Crystal	Symmetry	Case	Functional	Remark	Result
amorphous SiO₂–HfO₂ dielectric stack incorporating a layer of Bi–Tm–O with cation fractions of 50% Bi and 50% Tm	-	-	ML-DFT (r2SCAN)	a learned potential made the glass; this method failed a lab check; the HfO2 is largely crystalline	ΔVth -0.52 V
Cs₄(OCN)Cl₃	I4mm, tetragonal	-	ML-DFT (r2SCAN)	-	ε∞ (r2SCAN) 2.4
Zr (zirconium)	P6₃/mmc, hexagonal	isolated Sb solute atom	ML-DFT (r2SCAN)	-	enthalpy of dissolution of the solute from its elemental form -1.5 eV
a-Ge–Se (47 at.% Ge and 53 at.% Se)	-	-	an ML model of a learned potential	-	mass density (ρ) 4.6 g/cm³
film of NbSe₂(0001) on Bi₂OS₂(001)	-	-	ML-r2SCAN+rVV10 with HSE06 band edges	this method failed a lab check	electron injection barrier 0.7 eV
SrAg3	Cmcm	-	ML-DFT (r2SCAN)	-	estimated bandgap 0.0 eV
Gd₂SnS₅(110) surface	Pbam, orthorhombic	-	ML-DFT (r2SCAN)	-	ionization energy 5.7 eV
AlAsS4	P21/c	-	ML-r2SCAN+rVV10	-	hole effective mass 1.6 m0
FrBe₂(BO₃)F₂	R32, rhombohedral	-	ML-hybrid DFT (HSE06)	-	ε∞ 2.3
Sc₆RhO₃S₂	C2/m, monoclinic	-	ML-DFT (r2SCAN)	-	B0 130 GPa
Ag₂MgSiO₄	P2/c, monoclinic	-	ML-G0W0 with spin-orbit coupling	-	estimated bandgap 2.8 eV
Ca₂Ti₂In₃	Cmmm, orthorhombic	-	ML-DFT (r2SCAN)	-	ΔHf -0.3 eV atom⁻¹
LaSSe	Cmce, orthorhombic	-	ML-HSE06+D3	without LO-TO splitting	top zone-centre optical mode 355 1/cm
SnIrSe	P2₁, monoclinic	bismuth atom occupying a selenium lattice site (Bi_{Se})	ML-r2SCAN with HSE06 band edges	further charges may be stable	ε(-/0) − Ev 0.0 eV
K3Y2Sn6As9O39	P-1	-	ML-DFT (r2SCAN)	without LO-TO splitting	top zone-centre optical mode 961 1/cm
amorphous Al47Mg21Ca20Si12 oxynitride with 26% N	-	-	ML-r2SCAN+rVV10	a learned potential made the glass	energy of formation -2.6 eV atom⁻¹